Estimated by a model fitted to DFT

According to surrogate r2SCAN+rVV10, a TaN(100) [Fm-3m]/YbIn(110) [Pm-3m] stack has a work of separation W_sep of 2.01 J m⁻².
At the surrogate r2SCAN+rVV10 level, a HgPo(110) [Fm-3m]/Cu₂GeS₃(010) [Cc] stack (remark: this method failed a lab check: work of separation) shows a work of separation W_sep of 0.73 J m⁻².
At the surrogate r2SCAN+rVV10 level, a La(0001) [P6₃/mmc]/ZnO₂H₂(010) [P2₁2₁2₁] stack (remark: this method failed a lab check: work of separation) shows a work of separation W_sep of 1.93 J m⁻².
According to surrogate r2SCAN+rVV10, a Ba₂ZnBi₂(110) [Ibam]/CuRhO₂(10-14) [R-3m] stack has a work of separation W_sep of 1.85 J m⁻².
According to surrogate r2SCAN+rVV10, Fm-3m Cu(111) on F-43m GaN(111)A (remark: this method failed a lab check: work of separation) has a work of separation W_sep of 2.89 J m⁻².
At the surrogate r2SCAN+rVV10 level, a Nd(0001) [P6₃/mmc]/V₂B₃(111) [Cmcm] stack shows a work of separation W_sep of 3.17 J m⁻².
At the surrogate r2SCAN+rVV10 level, Pm-3m RuAl(110) on P-43m Cu3TaTe4(110) (remark: this method failed a lab check: work of separation) shows a work of separation W_sep of 1.26 J m⁻².
According to surrogate r2SCAN+rVV10, an YZn(110) [Pm-3m]/KI(100) [Fm-3m] stack (remark: this method failed a lab check: work of separation) has a work of separation W_sep of 0.38 J m⁻².
At the surrogate r2SCAN+rVV10 level, a PdAs₂(100) [Pa-3]/Y₂C(0001) [R-3m] stack shows a work of separation W_sep of 2.99 J m⁻².
According to surrogate r2SCAN+rVV10, a PdTe(10-10) [P6₃/mmc]/Ti₃AlC(100) [Pm-3m] stack has a work of separation W_sep of 2.1 J m⁻².
According to surrogate r2SCAN+rVV10, a ZrB₂(10-11) [P6/mmm]/Ac(111) [Fm-3m] stack has a work of separation W_sep of 2.3 J m⁻².
At the surrogate r2SCAN+rVV10 level, a HfO₂(001) [P4₂/nmc]/GeTe(11-20) [R3m] stack shows a work of separation W_sep of 0.37 J m⁻².
At the surrogate r2SCAN+rVV10 level, an YB₂(10-11) [P6/mmm]/CuI(110) [F-43m] stack (remark: this method failed a lab check: work of separation) shows a work of separation W_sep of 1.51 J m⁻².
According to surrogate r2SCAN+rVV10, a NbP(001) [I4₁md]/CuSbS₂(100) [Pnma] stack (remark: this method failed a lab check: work of separation) has a work of separation W_sep of 3.09 J m⁻².
At the surrogate r2SCAN+rVV10 level, Cmcm BaPd(010) on Fddd TiSi2(010) shows a work of separation W_sep of 1.66 J m⁻².
According to surrogate r2SCAN+rVV10, a ZrO₂(111) [Fm-3m]/RbLuSe₂(11-20) [R-3m] stack has a work of separation W_sep of 0.84 J m⁻².
At the surrogate r2SCAN+rVV10 level, a Dy(10-10) [P6₃/mmc]/Mo₃Ge(100) [Pm-3n] stack shows a work of separation W_sep of 3.43 J m⁻².
According to surrogate r2SCAN+rVV10, a NaCl(100) [Fm-3m]/NaHoS₂(10-14) [R-3m] stack has a work of separation W_sep of 0.74 J m⁻².
At the surrogate r2SCAN+rVV10 level, Im-3m V(110) on P63/mmc BaAgSb(10-10) (remark: this method failed a lab check: work of separation) shows a work of separation W_sep of 1.59 J m⁻².
According to surrogate r2SCAN+rVV10, a Mo₂N(001) [I4₁/amd]/Mo(100) [Im-3m] stack has a work of separation W_sep of 4.36 J m⁻².
At the surrogate r2SCAN+rVV10 level, Cr(110)/OsO₂(101) (remark: this method has passed no lab check, and failed one on pairs that react) shows a work of separation W_sep of 4.66 J m⁻².
At the surrogate r2SCAN+rVV10 level, a NiGe(101) [Pnma]/YSi₂(10-10) [P6/mmm] stack shows a work of separation W_sep of 2.41 J m⁻².
At the surrogate r2SCAN+rVV10 level, a PrB₆(111) [Pm-3m]/Na₂O(111) [Fm-3m] stack (remark: this method failed a lab check: work of separation) shows a work of separation W_sep of 0.69 J m⁻².
According to surrogate r2SCAN+rVV10, Rh(111)/TaN-ended Ta₂N(11−21) (remark: this method has passed no lab check, and failed one on pairs that react) has a work of separation W_sep of 5.2 J m⁻².
According to surrogate r2SCAN+rVV10, a W(110) [Pm-3n]/Ca₂GeO₄(100) [Pnma] stack (remark: this method failed a lab check: work of separation) has a work of separation W_sep of 1.73 J m⁻².
At the surrogate r2SCAN+rVV10 level, a Cu₆Sn₅(001) [C2/c]/ZrTe(10-10) [P-6m2] stack shows a work of separation W_sep of 0.8 J m⁻².
At the surrogate r2SCAN+rVV10 level, TiAl(101)/YTaO₄(−111) (remark: this method failed a lab check: a work of adhesion's change between two substrates) shows a work of separation W_sep of 1.52 J m⁻².
At the surrogate r2SCAN+rVV10 level, a PbTi₃O₇(001) [P2₁/m]/PbSe(111) [Fm-3m] stack shows a work of separation W_sep of 0.48 J m⁻².
At the surrogate r2SCAN+rVV10 level, a CrB(010) [Cmcm]/NiB(010) [Cmcm] stack shows a work of separation W_sep of 5.81 J m⁻².
According to surrogate r2SCAN+rVV10, an Ir₂P(110) [Fm-3m]/SrMg₂As₂(0001) [P-3m1] stack (remark: this method failed a lab check: work of separation) has a work of separation W_sep of 1.87 J m⁻².
At the surrogate r2SCAN+rVV10 level, a Pt(110) [Fm-3m]/Rb₂O(110) [Fm-3m] stack (remark: this method failed a lab check: work of separation) shows a work of separation W_sep of 1.65 J m⁻².
At the surrogate r2SCAN+rVV10 level, R-3m LiPb(01-12) on Pbcn CaB2O4(001) (remark: this method failed a lab check: work of separation) shows a work of separation W_sep of 0.43 J m⁻².